Properties predicted by machine learning for materials that may not exist (not first-principles results):

Pnma MoO$_3$(100)/P2$_1$/c BaO$_2$H$_2$(001) by ML-r2SCAN+rVV10 => potential step due to the interface dipole 1.8 eV
R$\bar{3}$ ZnPtF$_6$(01$\bar{1}$2)/I$\bar{4}$2d SiO$_2$(001) by ML-r2SCAN+rVV10 => potential step due to the interface dipole -1.1 eV
Fm$\bar{3}$m PbF$_2$(110)/P$\bar{4}$2$_1$m BaSe$_3$(100) by ML-r2SCAN+rVV10 => potential step due to the interface dipole -0.8 eV
Im$\bar{3}$m Mo(110)/Pna2$_1$ BiInO$_3$(110), coincidence cell 2 by ML-r2SCAN+rVV10 => potential step due to the interface dipole 0.7 eV
Pm$\bar{3}$m TlBr(110)/P2$_1$3 ZrOS(110) by ML-r2SCAN+rVV10 => potential step due to the interface dipole -0.8 eV
P63/mmc MoTe2(0001) on R-3c AlF3(10-11) by ML-r2SCAN+rVV10 => potential step due to the interface dipole -0.2 eV
Im$\bar{3}$m Nb(111)/I$\bar{4}$2d CuGaSe$_2$(110) by ML-r2SCAN+rVV10 => potential step due to the interface dipole -0.9 eV
P6$_3$/mmc BaAgP(10$\bar{1}$2)/I4/mmm Ca$_4$As$_2$O(001) by ML-r2SCAN+rVV10 => potential step due to the interface dipole 0.2 eV
Immm Nb$_3$B$_4$(001)/P$\bar{6}$2m SrP(10$\bar{1}$0), coincidence cell 2 by ML-r2SCAN+rVV10 => potential step due to the interface dipole 1.8 eV
P21/m ZrSe3(001) on P-1 Te3SeO8(001) by ML-r2SCAN+rVV10 => potential step due to the interface dipole -0.1 eV
P6$_3$/mmc MoSe$_2$(0001)/P4/nmm PrOCl(001) by ML-r2SCAN+rVV10 => potential step due to the interface dipole 0.0 eV
Fm-3m GeTe(110) on Cmm2 V2MoO8(010) by ML-r2SCAN+rVV10 => potential step due to the interface dipole -1.7 eV
F$\bar{4}$3m SiC(110)/P4$_2$/mnm MgF$_2$(100) by ML-r2SCAN+rVV10 => potential step due to the interface dipole 0.7 eV
Immm Li$_2$PdO$_2$(001)/Cc Cu$_2$GeSe$_3$(010) by ML-r2SCAN+rVV10 => potential step due to the interface dipole -1.2 eV
I$\bar{4}$2m Zr$_3$GeO$_8$(001)/I$\bar{4}$2d CuAlS$_2$(110) by ML-r2SCAN+rVV10 => potential step due to the interface dipole -0.8 eV
Fm$\bar{3}$m Co$_2$MnAl(110)/F$\bar{4}$3m SiC(110), coincidence cell 2 by ML-r2SCAN+rVV10 => potential step due to the interface dipole -0.4 eV